Machine-learning estimates for materials that may not exist (not calculations):

Q: What does ML-r²SCAN+U give for Mn₂Ga₃AlO₈ (manganese gallium aluminum oxide) (R3̄m, no. 166)?
A: The electron effective mass m* is 0.3 mₑ.

Q: What does ML-r²SCAN give for Cs11Sb3O13 (P-1)?
A: The electron effective mass m* is 0.5 mₑ.

Q: What does ML-r²SCAN give for CuGa₂N₅Si₂ (C2, no. 5)?
A: The electron effective mass m* is 0.3 mₑ.

Task: estimate the ML-r²SCAN+rVV10 result for ScPSe3O (P-1).
Answer: electron effective mass m* 0.9 mₑ

Task: estimate the ML-r²SCAN result for FrK2Sc(AsO4)2 (P-3m1).
Answer: electron effective mass m* 0.6 mₑ

Q: What does ML-HSE06 with spin-orbit coupling where it matters give for Sc(OH)3 (R-3) (carriers: electrons)?
A: The electron effective mass m* is 2.5 mₑ.

Q: What does ML-r²SCAN+rVV10 give for Cs₅Ga₂N₁₀O₅Rb (P1, no. 1)?
A: The electron effective mass m* is 5 mₑ.

Task: estimate the ML-r²SCAN+rVV10 result for Li6H2Nb3NO2 (P-1).
Answer: electron effective mass m* 1.0 mₑ